Surrogate-model predictions

[estimated HSE06] monoclinic HfO2, extra C atom between lattice sites and a single Se atom replacing O on neighbouring sites: binding energy (positive if they attract) (Se_O(0) + C_i(0) → Se_O–C_i(0)) = 0.83 eV